1. RaAs2B4O12 in C2/c: ML-r2SCAN shifted to the HSE06 gap direct absorption at 589 nm 0.0 per μm